- (11-2)-oriented triclinic Au2CSe surface (P1, No. 1): ML-r²SCAN surface energy 0.31 J/m2
- KLa2CuSe4 (Cmcm), (010) surface: ML-r²SCAN+rVV10 surface energy 0.46 J/m2
- (0001)-oriented hexagonal C3Hf4Si surface (P63/mmc, No. 194): ML-r²SCAN surface energy 2.43 J/m2
- Ba3CaGeN4 (Cc), (20-1) surface: ML-r²SCAN surface energy 0.60 J/m2
- ReSnOs2Se3S3Cl2 (P-1), (122) surface: ML-r²SCAN+rVV10 surface energy 0.75 J/m2
- (01-13)-oriented trigonal Hf4NaNb3 surface (P-3m1, No. 164): ML-r²SCAN surface energy 1.29 J/m2
- K2Pd2V2OS7 (Pmn21), (010) surface: ML-r²SCAN+rVV10 surface energy 0.25 J/m2
- ZrGe7S16 (P2), (100) surface: ML-r²SCAN surface energy 0.28 J/m2
- Ni2Pt2H (Fd-3m), (100) surface: ML-r²SCAN surface energy 1.70 J/m2
- (100)-oriented monoclinic IrSc5 surface (C2/m, No. 12): ML-r²SCAN surface energy 1.19 J/m2
- (211)-oriented perovskite AlCTi3 surface: ML-r²SCAN surface energy 2.58 J/m2
- YPIr (P41212), (101) surface: ML-r²SCAN surface energy 1.39 J/m2
- (001)-oriented tetragonal BiSb2Sr surface (P4/mmm, No. 123): ML-r²SCAN surface energy 0.37 J/m2
- (110)-oriented tetragonal Ac6CuIn8Nb3Sn8 surface (I-4m2, No. 119): ML-r²SCAN surface energy 0.88 J/m2
- (130)-oriented orthorhombic Ge3Li2Y3 surface (Cmcm, No. 63): ML-r²SCAN+rVV10 surface energy 1.23 J/m2
- (001)-oriented orthorhombic BaPtSc surface (Cmcm, No. 63): ML-r²SCAN surface energy 0.39 J/m2